| Crystal | Space group | System | Functional | Remark | Result |
|---|---|---|---|---|---|
| CuZn (110)/hafnium germanate (001) (scheelite structure) | - | - | ML-r2SCAN+rVV10 with HSE06 band edges | - | electron barrier 1.71 eV |
| orthorhombic YCoRu | Imma | - | ML-r²SCAN | - | predicted band gap 0.00 eV |
| monoclinic CaTl2Ga2S7 | C2/m | - | ML-r2SCANh | without LO-TO splitting | highest zone-center phonon 404 cm⁻¹ |
| scandium monosulfide (100)/tantalum disilicide (0001) interface | - | - | ML-r2SCAN+rVV10 | this method failed a lab check | work of separation 1.92 J/m² |
| amorphous Zn41.6Al5.4La2.5O44.4N6.1 | - | - | ML-r2SCAN+rVV10 | a learned potential made the glass | formation energy -1.73 eV/atom |
| cubic Zn32S31 | P-43m | native Zn interstitial (Zn_i) | ML-HSE | further charges may be stable | transition level above valence band (+1/0) 2.30 eV |
| monoclinic KHf2Mn2BiSb2 | C2/m | - | ML-HSE | - | predicted band gap 0.00 eV |
| tetragonal NiAl2Cu | P4mm | - | ML-r²SCAN | - | plasma frequency 6.31 eV |
| amorphous Ti45La33Zr22 oxide | - | - | ML-r2SCAN+rVV10 | a learned potential made the glass | density 5.18 g/cm³ |
| (01-12)-oriented rhombohedral MgHfN2 surface | R-3m | from the bulk band edges | ML-HSE | - | ionization energy 5.00 eV |
| (0 2 1)-oriented orthorhombic Ba3S surface | Cmcm | - | ML-r²SCAN | - | surface energy 0.31 J/m² |
| tetragonal La3RhIrPtSn3 | P-4m2 | - | ML-r²SCAN | - | shear modulus 31.6 GPa |
| tetragonal SrPbW2O8 | I-4 | substitutional K impurity at the Sr site (K_Sr) | an ML model of the study of a defect (r2SCAN, against HSE06's band edges) | further charges may be stable | defect's formation energy in mid-gap, under the growth that favours it -0.17 eV |
| interface of Hg0.25Zn0.6875Cd0.0625S0.5Se0.5 with InGaAs (In fraction 0.75), pseudomorphic on In0.4375Ga0.5625Sb(001) | - | - | ML-HSE06+SOC | this method failed a lab check | hole barrier from the first layer into the second -0.52 eV |
| β-pentalithium aluminate | - | - | ML-HSE | - | predicted band gap 6.70 eV |
| tetragonal CrNi5Cu2 | I4/mmm | - | ML-r²SCAN | - | formation energy 0.04 eV per atom |
| monoclinic K2SbBr5 | C2 | - | ML-r²SCAN | - | electronic permittivity by r2SCAN 3.66 |
| CaZnF4 (001) contacted by nickel monoaluminide (110) | - | - | ML-r2SCAN+rVV10 with HSE06 band edges | this method failed a lab check | electron barrier 1.66 eV |
| tetragonal Cu3BP4 | I-42m | - | ML-HSE | - | predicted band gap 0.00 eV |
| tetragonal Mg4P2O | I4/mmm | - | ML-DD-r2SCANH | - | predicted band gap 2.66 eV |
| tetragonal MgMn2Pd3 | P4/mmm | - | ML-r²SCAN | - | formation energy -0.59 eV per atom |
| Na3NdBi2 | P-3m1 | - | ML-r²SCAN | - | hole mass 0.273 m_e |
| amorphous germanium-antimony-selenium-sulfur (11 at.% Ge, 15 at.% Sb, 59 at.% Se and 15 at.% S) | - | - | ML-r2SCAN+D3 | a learned potential made the glass | predicted gap without tail states 1.53 eV |
| single-layer tungsten disulfide on a vanadium nitride (100) electrode | - | - | ML-r2SCAN+rVV10 with HSE06 band edges | this method failed a lab check | electron barrier 0.30 eV |